Machine-learning estimates, not calculations

MgCu2(110) on top of tantalum triselenide (001) / ML-estimated r2SCAN+rVV10 / work of interfacial separation: 1.6 J/m²
samarium oxysulfide (01-11) on top of boron phosphide (110) / ML-estimated r2SCAN+rVV10 / work of interfacial separation: 0.9 J/m²
indium niobate (110) on top of thallium iodide (001) / ML-estimated r2SCAN+rVV10 / work of interfacial separation: 0.6 J/m²
hafnium monosilicide (001) on top of Cs2PtC2(11-20) / ML-estimated r2SCAN+rVV10 (remark: this method failed a lab check: work of separation) / work of interfacial separation: 1 J/m²
P4/nmm SrTiN2(001) on R-3m Sr3P2O8(0001) / ML-estimated r2SCAN+rVV10 / work of interfacial separation: 0.7 J/m²
PrCd(111) on top of radium fluoride (111) / ML-estimated r2SCAN+rVV10 (remark: this method failed a lab check: work of separation) / work of interfacial separation: 0.7 J/m²
antimony trisulfide (100) on top of beryllium selenide (100) / ML-estimated r2SCAN+rVV10 / work of interfacial separation: 0.4 J/m²
Ta5N6(0001) on top of VIr3(100) / ML-estimated r2SCAN+rVV10 / work of interfacial separation: 3.4 J/m²
SrMg(110) on top of Ti3AlN(110) / ML-estimated r2SCAN+rVV10 / work of interfacial separation: 2.2 J/m²
dicobalt silicide (001) on top of rubidium bromide (100) / ML-estimated r2SCAN+rVV10 (remark: this method failed a lab check: work of separation) / work of interfacial separation: 0.5 J/m²
TbMg(100) on top of calcium titanate (001) / ML-estimated r2SCAN+rVV10 (remark: this method failed a lab check: work of separation) / work of interfacial separation: 2.2 J/m²
P-4m2 InGaP2(100) [zincblende (110)] on P42/mnm SnO2(110) / ML-estimated r2SCAN+rVV10 / work of interfacial separation: 1.4 J/m²